Predictions of a model fitted to DFT for possibly hypothetical materials

Within ML-r²SCAN, tetragonal Sc₃Pd₄In in #123 (remark: without LO-TO splitting) is found to have a top optical phonon of 225 cm⁻¹.